Rough figures, taken from calculations and perturbed at random

1. bulk 2H-WSe2, H_i defect in the first coordination shell of the N-on-Se substitution: approximate HSE06 binding energy (Fermi level at the valence band's top) 2.09 eV
2. wurtzite GaN (P63mc), interstitial F and a single Fe atom replacing Ga side by side: approximate HSE06 (remark: Fe_Ga–F_i can rearrange into a lower defect; F_i can rearrange into a lower defect) energy gain upon Fe_Ga(0) + F_i(-1) → Fe_Ga–F_i(-1) 0.05 eV
3. hafnon, HfSiO4, Al_Si-Ti_Hf pair: approximate HSE06 E_C − ε(0/-1) 6.67 eV
4. bixbyite Sc2O3, Zn on the Sc site paired with a Sc vacancy [-4]: approximate r2SCAN (remark: The guest and the vacancy have formal charges of one sign, so they may repel, and be kept together only by the definition) long-range migration barrier (in all three dimensions) 1.99 eV
5. molybdenite (MoS2) (P63/mmc), W on Mo's site next to a vacancy of Mo: approximate HSE06 binding energy (positive if they attract) (W_Mo(0) + v_Mo(-1) → W_Mo–v_Mo(-1)) -0.24 eV
6. wurtzite AlN, Y on Al's site next to a vacancy of Al: approximate HSE06 (remark: Y_Al–v_Al(+1) can rearrange into a lower defect; Y_Al–v_Al can rearrange into a lower defect; the host may rearrange around Y_Al–v_Al(+1); v_Al can rearrange into a lower defect) complex binding energy with E_F at the valence band's top 0.02 eV
7. ZnSe (F-43m), Ga migration by the vacancy mechanism, zinc-blende, on Zn's site, paired with a vacancy of Zn, charge -1: approximate r2SCAN diffusion barrier (in all three dimensions) 1.6 eV
8. h-BN (P63/mmc), Al_B-O_N pair: approximate HSE06 binding energy (positive if they attract) (Al_B(-1) + O_N(0) → Al_B–O_N(-1)) 3.37 eV
9. bulk 2H-WS2, vacant S site in the first coordination shell of Re occupying one W site: approximate HSE06 (remark: the donor level of Re_W is probably too deep) stabilization energy of the pair in Re_W(0) + v_S(-1) → Re_W–v_S(-1) 0.72 eV
10. monoclinic HfO2, complex of one C atom in place of a host O atom and one S atom in place of a host O atom at nearest-neighbour separation: approximate HSE06 (remark: a level of C_O–S_O may be missing) binding energy associated with C_O(+1) + S_O(0) → C_O–S_O(+1) 2 eV
11. alpha-quartz SiO2, complex of a vacancy left by a missing O atom and the C_Si substitutional defect at nearest-neighbour separation: approximate HSE06 (remark: some electrons of C_Si–v_O(-3) may be the host's own; C_Si–v_O(-3) may not be converged) energy of the -2/-3 transition above the valence band top 7.36 eV
12. α-Al2O3, Ni_i carrying total charge 0: approximate r2SCAN migration enthalpy (in all three dimensions) 1.37 eV
13. La2O3 (P-3m1), interstitial Si diffusion, hexagonal, charge 0: approximate HSE06 migration barrier (within the (0 0 1) plane) 1 eV
14. zircon (ZrSiO4), Y occupying one Zr site next to F at a site normally held by O: approximate HSE06 (remark: the host may rearrange around F_O–Y_Zr(-2); the host may rearrange around F_O(-1)) binding energy of the complex formed via F_O(-1) + Y_Zr(-1) → F_O–Y_Zr(-2) 0.28 eV
15. quartz-type GeO2, F atom occupying an O site next to a H atom at an interstitial site: approximate HSE06 transition level for +2/0 relative to the VBM 4.02 eV
16. TiO2 (I41/amd), Ga_i in the +3 charge state, anatase: approximate r2SCAN migration barrier (in all three dimensions) 1.21 eV
17. Hf0.5Zr0.5O2 in hafnia's polar orthorhombic form, with Hf and Zr in alternate (001) planes, yttrium atom occupying a zirconium site beside tantalum replacing a hafnium atom: approximate HSE06 neutral binding energy 3.93 eV
18. bixbyite Y2O3, nearest-neighbor pair of a missing yttrium atom and calcium replacing an yttrium atom: approximate HSE06 (remark: Ca_Y–v_Y(-4) may not be converged) binding energy at E_F = the conduction band's bottom -0.52 eV
19. diamond cubic Si (Fd-3m), Ge occupying one Si site adjacent to the Bi_Si substitutional defect: approximate HSE06 binding energy at E_F = the conduction band's bottom 0.5 eV
20. beta-Si3N4, carbon substituting for nitrogen paired with substitutional hafnium on the silicon sublattice: approximate HSE06 binding energy (positive if they attract) (C_N(0) + Hf_Si(0) → C_N–Hf_Si(0)) -0.44 eV
21. rhombohedral LaAlO3, nearest-neighbor pair of Mg substituting for Al and Ca replacing a La atom: approximate HSE06 0/-2 charge-state transition energy above the VBM 0.77 eV
22. Si2N2O (Cmc21), first-neighbour pair formed by a single Si vacancy and the N vacancy: approximate HSE06 (remark: v_N–v_Si can rearrange into a lower defect) +2/+1 level relative to the VBM 0.16 eV
23. 4H-SiC, O in place of one C atom beside C on the Si site: approximate HSE06 ε(+2/+1) referenced to the valence band edge 1.29 eV
24. cubic GaAs, substitutional B on the Ga sublattice paired with the Ga vacancy: approximate HSE06 (remark: B_Ga–v_Ga can rearrange into a lower defect) E(0/-1) − E_VBM 0.31 eV